{"formula": "PdSi(101)/KErS₂(0001)", "xc": "ML-r²SCAN+rVV10", "remark": "this method failed a lab check", "separation work [J m-2]": 0.39}
{"formula": "Co(0001)/BaSO₄(100) stack", "xc": "ML-r²SCAN+rVV10 with HSE06 band edges", "n-SBH [eV]": 3.27}
{"formula": "Mg₁₅O₁₄", "sg": "P4/mmm", "xc": "ML-r²SCAN", "intrinsic resistivity at 300 K [μΩ·cm]": 20.7}
{"formula": "Ru(Co) alloy at 550 K", "xc": "ML-r²SCAN", "intergranular segregation free energy [eV]": -0.33}
{"formula": "Sr5Al4", "sg": "C2/m", "xc": "ML-r²SCAN", "bulk modulus [GPa]": 26.1}
{"formula": "LaAuGa", "sg": "P2₁3", "xc": "ML-r²SCAN+rVV10", "formation energy per atom [eV/atom]": -0.82}
{"formula": "Cu₂In₂Se₃S", "sg": "C2", "xc": "ML-r²SCANh", "high-frequency dielectric constant": 8.8}
{"formula": "2L-TaFeS₄", "xc": "ML-r²SCAN+rVV10", "remark": "this method failed a lab check", "interfacial work of separation [J m-2]": 0.339}
{"formula": "Mg₂₀Sc₃Cu₃Sb₁₃", "sg": "P3", "xc": "ML-r²SCAN, quasi-harmonic to first order", "αV/3 at 300 K (r2SCAN) [10⁻⁶/K]": 16.5}
{"formula": "TiZr₂B₂", "sg": "P4/mbm", "xc": "ML-r²SCAN", "shear elastic modulus [GPa]": 114}
{"formula": "AIS (AgInS₂)", "sg": "Pna2₁", "case": "Znᵢ", "xc": "an ML model of the study of a defect (r²SCAN, against HSE06's band edges)", "remark": "further charges may be stable", "defect formation energy at mid-gap under the most favorable growth conditions [eV]": 1.49}
{"formula": "LaY2S3", "sg": "P-3m1", "xc": "ML-r²SCAN", "formation energy per atom [eV/atom]": -2.32}
{"formula": "largely disordered VZr on an a-Al₂O₃ substrate, with 7 O/nm² at the interface", "xc": "ML-r²SCAN", "remark": "a learned potential made the glass; this method failed a lab check", "metal gate effective work function [eV]": 3.38}
{"formula": "KAl(CN₂)₂", "sg": "P3̄m1", "case": "(0001) surface, from the bulk band edges", "xc": "ML-r²SCAN", "ionization energy [eV]": 2.66}
{"formula": "LiZn₃Ga", "sg": "Cmcm", "xc": "ML-r²SCAN+rVV10", "bulk modulus [GPa]": 71}
{"formula": "Zr3Ti8Al9Ni31Mo2Ir6", "sg": "Pm", "xc": "ML-r²SCAN", "shear elastic modulus [GPa]": 88}